formula; space group; functional; result
F3MoN; P-1; ML-r2SCAN and r2SCAN+rVV10; electronic permittivity 2.96
BrCl2Pr3Rh6Se12; C2/m; ML-r2SCAN; electronic permittivity 12.4
CoSnNb2O8; C2/m; ML-HSE06, on the structure from r2SCAN+U; electronic permittivity 4.97
F6H8NaP2Sc; Fm-3m; ML-HSE06; electronic permittivity 2.15
LiS2Sc; R3m; ML-r2SCAN; electronic permittivity 6.19
AgS3SrY; Cmcm; ML-HSE06; electronic permittivity 5.59
Ba4AgAuO6; Cmcm; ML-HSE06; electronic permittivity 4.52
As2CsO12Rb3Sb2Sr4; P-3; ML-HSE06; electronic permittivity 3.02
Rb3Co(NO3)F4; Pnma; ML-r2SCAN+U and HSE06; electronic permittivity 2.19
Ba2MgC18H18Cl6; P-3; ML-r2SCAN; electronic permittivity by r2SCAN 3.33
AlLiS8Sc4; F-43m; ML-r2SCAN and r2SCAN+rVV10; electronic permittivity 5.94
BeRbS3Sc; Cmcm; ML-HSE06; electronic permittivity 4.57
Co3F28Mn4Re3; P1; ML-HSE06; electronic permittivity 2.37
BaMgPt2O6; Pnma; ML-r2SCAN; electronic permittivity 5.60
Al2Ge5Mg2Mn4Ni5O24; P1; ML-HSE06; electronic permittivity 3.58
CeO4Sn; I41/amd; ML-HSE06; electronic permittivity 4.95
AlBiFe2O6; C2; ML-HSE06; electronic permittivity 4.78
Cl4FeRb; Pnma; ML-HSE06; electronic permittivity 2.70
Tl2In3Ga5O15; I-4m2; ML-HSE06; electronic permittivity 4.20
MgO10TiZr4; I-43m; ML-r2SCAN; electronic permittivity 6.73
F56Ge8ScY7; C222; ML-r2SCAN; electronic permittivity by r2SCAN 2.08
Na3S6Sc2Y; P21; ML-r2SCAN; electronic permittivity 5.30
As6Ca3Mg2Ni4O24; R-3; ML-r2SCAN; electronic permittivity 3.45
BaMg(SeS4)2; R-3; ML-r2SCAN+U and HSE06; electronic permittivity 5.45